We used a machine-learned model to estimate what the named method would give for every value below; these are not calculations or measurements. Some random noise has been added.

What does ML-HSE06 give for the neutral-state binding energy of the first-neighbour pair formed by Fe at an interstitial site and one C atom in an interstitial position in fluorite CeO2? about 4.05 eV.
The table lists the ML-HSE06 complex binding energy (sum of the two neutral formation energies minus that of the neutral pair) for a single F interstitial immediately neighbouring interstitial Hf in orthorhombic Si2N2O as 5.9 eV.
Entry for the N adatom next to H at a site normally held by Se in monolayer WSe2: ML-HSE06 pair binding energy (energy of the isolated neutral defects minus that of the neutral pair) = about 3.31 eV.
Evaluating the binding energy (cost of moving the two defects far apart, all species neutral) for a defect pair in bixbyite Y2O3 with substitutional Si on the Y site next to the F-on-O substitution with ML-HSE06 gives 0.83 eV.
Result for the 1NN complex of an extra Ta atom between lattice sites with the Sc_Hf substitutional defect in polar orthorhombic HfO2, ML-HSE06 level, neutral-pair binding energy: about 5.4 eV.
ML-HSE06 puts the pairwise binding energy for substitutional Cl on the Se site paired with the Te_Se substitutional defect at nearest-neighbour distance in bulk 2H-WSe2 (remark: all defects neutral) at 0.30 eV.
Note that the ML-HSE06 binding energy for a complex of H on the C sublattice and the S-on-C substitution at nearest-neighbour separation in 4H-SiC (remark: all defects neutral) is about 3.68 eV.
Property: binding energy; system: an interstitial W atom adjacent to Zn at a site normally held by Ga in zinc-blende GaSb (remark: all defects neutral); ML-HSE06 value: 1.17 eV.
The ML-HSE06 functional places the binding energy (neutral pair relative to its separate neutral parts, positive if bound) for the Cr interstitial immediately neighbouring the Cl_C substitutional defect in 4H-SiC at 1.4 eV.
The neutral binding energy (referenced to the two isolated neutral defects, positive if pairing is favoured) for the nearest-neighbour configuration of a single Hf interstitial and interstitial Al in cubic BN, according to ML-HSE06, is about 0.98 eV.
For bulk hexagonal BN containing one C atom in place of a host N atom and a single Li interstitial as nearest neighbours, we find the ML-HSE06 neutral-state binding energy to be 3.8 eV.
In the case of one P atom in place of a host O atom adjacent to one Cr atom in an interstitial position in anatase TiO2, the pairing energy (isolated neutral defects minus neutral pair, positive if bound) from ML-HSE06 is about 2.8 eV.
Checked the ML-HSE06 pair stabilization energy (energy saved by combining two neutral defects into a neutral complex) for the 1NN complex of one Ru atom in an interstitial position with the Ta interstitial in GaSb (F-43m) and got 1.6 eV.
The defect-defect binding energy for the N interstitial as a nearest neighbour of one Pt atom in an interstitial position in fluorite CeO2 (remark: all defects neutral), according to ML-HSE06, is 3.2 eV.
For a system consisting of HfO2 (P21/c) containing interstitial Ti and the N_i defect as nearest neighbours, the ML-HSE06 pair stabilization energy (energy saved by combining two neutral defects into a neutral complex) is 4.9 eV.
